These calculated values have been blurred a little, so none is exact

Calculations on the nearest-neighbour pair of substitutional C on the Ge site and interstitial Li in diamond-cubic Ge [Fd-3m] with approximate HSE06 yield a binding energy of the pair in charge state +1 of 0.09 eV. With approximate HSE06, we obtain for the first-neighbour pair formed by an extra O atom between lattice sites and interstitial C in 4H-SiC [P63mc] a binding energy of the +1 complex of 2.83 eV. With approximate HSE06, we obtain for Al at a site normally held by Zr and substitutional Ge on the Zr site side by side in monoclinic ZrO2 (remark: the host may rearrange around Al_Zr–Ge_Zr(+1)) an energy gain upon Al_Zr(0) + Ge_Zr(+1) → Al_Zr–Ge_Zr(+1) of 0.73 eV. With approximate HSE06, we obtain for the Mg_B substitutional defect in the first coordination shell of Si at a site normally held by B in bulk hexagonal BN a fixed-charge binding energy for Mg_B(+1) + Si_B(+1) → Mg_B–Si_B(+2) of 0.09 eV. Calculations on a single N atom replacing P paired with the S-on-P substitution at nearest-neighbour distance in zinc-blende GaP with approximate HSE06 yield a binding energy of the pair in charge state +1 of -0.12 eV. With approximate HSE06, we obtain for the Ca_Al-Ga_Al pair in wurtzite AlN [P63mc] a binding energy (positive if they attract) (Ca_Al(+1) + Ga_Al(0) → Ca_Al–Ga_Al(+1)) of 0.32 eV. With approximate HSE06, we obtain for substitutional Ga on the Si site next to substitutional Ge on the Si site in α-quartz SiO2 a complex binding energy for total charge -1 of 0.41 eV. With approximate HSE06, we obtain for a nearest-neighbor pair of a hydrogen atom at an interstitial site and titanium in place of one molybdenum atom in 2H-MoS2 a binding energy, neutral complex from neutral partners of 1.45 eV. With approximate HSE06, we obtain for a nearest-neighbor pair of a vacancy on the indium site and oxygen at a phosphorus site in zinc-blende InP [F-43m] (remark: O_P–v_In can rearrange into a lower defect; v_In can rearrange into a lower defect) a binding energy (positive if they attract) (Fermi level at the conduction band's bottom) of 1.77 eV. With approximate HSE06, we obtain for the Ge_Al-Ti_Al pair in alpha-Al2O3 (remark: some electrons of Ge_Al(-3) may be the host's own) an association energy for Ge_Al(-3) + Ti_Al(-1) → Ge_Al–Ti_Al(-4) of -0.98 eV. With approximate HSE06, we obtain for the In_Si-N_Si complex in Si-I an equilibrium binding energy at mid-gap of 1.7 eV. Calculations on the C_O substitutional defect with F on the O sublattice as its nearest neighbour in HfZrO4 [Pc] (an ordered alloy) with approximate HSE06 (remark: the host may rearrange around C_O–F_O(+7); C_O–F_O(+7) may not be converged; the host may rearrange around C_O(+6); C_O(+6) may not be converged) yield a binding energy (positive if they attract) (C_O(+6) + F_O(+1) → C_O–F_O(+7)) of -0.9 eV.